Estimated by a model fitted to DFT

LaAsTe(101) [Pnma]/SrH2(011) [Pnma]
functional: estimated r2SCAN+rVV10
work of separation: 0.95 J m-2

Mo3Ga(100) [Pm-3n]/NiF2(100) [P42/mnm]
functional: estimated r2SCAN+rVV10
remark: this method failed a lab check: work of separation
work of separation: 1.04 J m-2

InGaSb2(100) [P-4m2] [zincblende (110)]/InN(11-20) [P63mc]
functional: estimated r2SCAN+rVV10
work of separation: 1.34 J m-2

V3Si(110) [Pm-3n]/NbAu2(10-11) [P6/mmm]
functional: estimated r2SCAN+rVV10
work of separation: 4.19 J m-2

CuAu3(111) [Pm-3m]/LiGa(111) [Fd-3m]
functional: estimated r2SCAN+rVV10
work of separation: 1.82 J m-2

BaNbO3(111) [Pm-3m]/ZnCl2(010) [Pna21]
functional: estimated r2SCAN+rVV10
remark: this method failed a lab check: work of separation
work of separation: 1.72 J m-2

P42/n Hf3Ge(100) on P-6m2 TaN(10-10)
functional: estimated r2SCAN+rVV10
work of separation: 3.48 J m-2

I4/mmm Na2HgO2(001) on Fddd RuAl2(111)
functional: estimated r2SCAN+rVV10
work of separation: 1.6 J m-2